These calculated values have been blurred a little, so none is exact

At the approximate HSE06 hybrid DFT level, the F(O)-Zn(In) complex in bixbyite In₂O₃ shows a complex binding energy for neutral defects (energy cost of separating the pair) of 2.86 eV. At the approximate HSE06 hybrid DFT level, the Sn(Hf)-Nᵢ complex in monoclinic HfO₂ (remark: N_i can rearrange into a lower defect) shows a complex binding energy for neutral defects (energy cost of separating the pair) of 0.1 eV. According to approximate HSE06 hybrid DFT, the Nb(W)-O(S) complex in 2H-WS₂ has a complex binding energy for E_F at the CBM (energy cost of separating the pair) of 0.21 eV. According to approximate HSE06 hybrid DFT, the C(As)-C(As) complex in cubic GaAs has a complex binding energy for neutral defects (energy cost of separating the pair) of 0.08 eV. According to approximate HSE06 hybrid DFT, Al on Ge's site next to S on Ge's site in diamond-cubic Ge (Fd-3m) has a complex binding energy for Al(Ge)⁻¹ + S(Ge)⁺² → (Al(Ge)–S(Ge))⁺¹ (energy cost of separating the pair) of 1.66 eV. At the approximate HSE06 hybrid DFT level, the Hf(Y)-Si(Y) complex in bixbyite Y₂O₃ shows a complex binding energy for Hf(Y)⁺¹ + Si(Y)⁻¹ → (Hf(Y)–Si(Y))⁰ (energy cost of separating the pair) of 0.16 eV. According to approximate HSE06 hybrid DFT, the Ag(Zn)-Cl(O) complex in B4 ZnO has a complex binding energy for E_F at midgap (energy cost of separating the pair) of 0.88 eV. At the approximate HSE06 hybrid DFT level, the F(O)-In(Ga) complex in β-Ga₂O₃ shows a complex binding energy for neutral defects (energy cost of separating the pair) of 0.19 eV. At the approximate HSE06 hybrid DFT level, C on Al's site next to Mg on Al's site in alpha-Al2O3 (R-3c) (remark: C_Al–Mg_Al(-4) has rearranged away from the named sites; the host may rearrange around C_Al–Mg_Al(-4); C_Al–Mg_Al(-4) may not be converged; the host may rearrange around C_Al(-3)) shows a complex binding energy for C(Al)⁻³ + Mg(Al)⁻¹ → (C(Al)–Mg(Al))⁻⁴ (energy cost of separating the pair) of -0.91 eV. According to approximate HSE06 hybrid DFT, the O(N)-Fᵢ complex in wurtzite GaN (remark: F_i can rearrange into a lower defect) has a complex binding energy for O(N)⁺¹ + Fᵢ⁻¹ → (O(N)–Fᵢ)⁰ (energy cost of separating the pair) of 1.21 eV. According to approximate HSE06 hybrid DFT, Zr on Si's site next to interstitial H in alpha-quartz SiO2 (P3221) has a complex binding energy for Zr(Si)⁰ + Hᵢ⁻¹ → (Zr(Si)–Hᵢ)⁻¹ (energy cost of separating the pair) of 0.7 eV. At the approximate HSE06 hybrid DFT level, the La(Hf)-P(Si) complex in HfSiO₄ (I4₁/amd) shows a complex binding energy for La(Hf)⁰ + P(Si)⁺¹ → (La(Hf)–P(Si))⁺¹ (energy cost of separating the pair) of -0.08 eV. According to approximate HSE06 hybrid DFT, the Ge(Si)-In(Si) complex in diamond cubic Si (Fd3̄m) (remark: Ge_Si–In_Si(0) may not be converged) has a complex binding energy for neutral defects (energy cost of separating the pair) of -0.6 eV. At the approximate HSE06 hybrid DFT level, the Sc(Hf)-Sr(Hf) complex in ordered Hf₀.₅Zr₀.₅O₂ (Pc) (modeled as an ordered alloy) shows a complex binding energy for Sc(Hf)⁰ + Sr(Hf)⁰ → (Sc(Hf)–Sr(Hf))⁰ (energy cost of separating the pair) of 0.61 eV. According to approximate HSE06 hybrid DFT, the C(N)-Hᵢ complex in beta-Si₃N₄ has a complex binding energy for C(N)⁻¹ + Hᵢ⁻¹ → (C(N)–Hᵢ)⁻² (energy cost of separating the pair) of -0.91 eV. At the approximate HSE06 hybrid DFT level, the La(Zr)-N(O) complex in zircon (ZrSiO₄) shows a complex binding energy for La(Zr)⁻¹ + N(O)⁺¹ → (La(Zr)–N(O))⁰ (energy cost of separating the pair) of 0.44 eV.